Estimated by a model fitted to DFT

{"compound": "4H-SiC", "system": "complex formed by a substitutional vanadium impurity at the silicon site and a substitutional beryllium impurity at the silicon site", "method": "ML-HSE06", "complex binding energy (neutral pair from neutral constituents, > 0 is attractive) [eV]": 1.45}
{"compound": "monoclinic ZrO2", "space_group": "P21/c", "system": "Be on Zr's site next to La on Zr's site", "method": "ML-estimated HSE06", "complex binding energy ((Be(Zr)-La(Zr))^0 formed from Be(Zr)^1+ + La(Zr)^1-, > 0 is attractive) [eV]": 1.74}
{"compound": "InP", "system": "lithium–gallium defect pair (Li(i)–Ga(P))", "method": "estimated HSE06", "complex binding energy (neutral pair from neutral constituents, > 0 is attractive) [eV]": 1.09}
{"compound": "tetragonal SrTiO3", "space_group": "I4/mcm, no. 140", "system": "carbon–aluminum defect pair (C(O)–Al(Sr))", "method": "surrogate HSE06", "complex binding energy (neutral pair from neutral constituents, > 0 is attractive) [eV]": 1.41}
{"compound": "InGaZnO4", "space_group": "P2/m", "system": "Ti on Ga's site next to interstitial Mn, an ordered alloy", "method": "surrogate HSE06", "remark": "shallow levels aren't counted", "triple donor level (2+/3+) above E_v [eV]": 1.72}
{"compound": "monoclinic HfO2", "system": "tungsten–titanium defect pair (W(Hf)–Ti(Hf))", "method": "ML-predicted HSE06", "remark": "shallow levels aren't counted", "acceptor level (1-/0) above E_v [eV]": 3.81}
{"compound": "beta-Ga2O3", "space_group": "C2/m", "system": "Cd on Ga's site next to interstitial O", "method": "surrogate HSE06", "complex binding energy ((Cd(Ga)-O(i))^3- formed from Cd(Ga)^1- + O(i)^2-, > 0 is attractive) [eV]": -0.47}
{"compound": "tetragonal TiO2", "space_group": "P4_2/mnm, no. 136", "system": "interstitial yttrium (Y(i)) diffusion, rutile, charge state +3", "method": "ML-estimated HSE06", "migration barrier [eV]": 1.5}